# Machine-learning estimates for known or invented materials (not simulated directly)

orthorhombic S₄SbY₆ (Cmcm)
functional: ML-r²SCAN+rVV10
shear modulus G: 41 GPa

monoclinic Co₃Ge₃ScW₂ (P2₁/m)
functional: ML-r²SCAN+rVV10
shear modulus G: 103 GPa

rhombohedral Co₈Ir₃Sb₃Se₁₀ (R3m)
functional: ML-DFT-r2SCAN
shear modulus G: 55 GPa

orthorhombic BaGaLa₂Pd₆Tb₂ (Fmmm)
functional: ML-DFT-r2SCAN
shear modulus G: 20 GPa

cubic BaPt₄Tb (F4̄3m)
functional: ML-DFT-r2SCAN
shear modulus G: 53 GPa

Zr11TiCo6Rh4 (Pmn21)
functional: ML-DFT-r2SCAN
shear modulus G: 49 GPa

Ca3Mg2In4Si4As2 (P21/c)
functional: ML-DFT-r2SCAN
shear modulus G: 34 GPa

Rh2TaAl (I4/mmm)
functional: ML-DFT-r2SCAN
shear modulus G: 87 GPa